orthorhombic W2Sr2N5 (Ima2), (110) surface; ML-r²SCAN; specific surface energy: 1.06 J/m²
trigonal GdAc2O3 (P-3m1), (01-12) surface; ML-r²SCAN; specific surface energy: 0.76 J/m²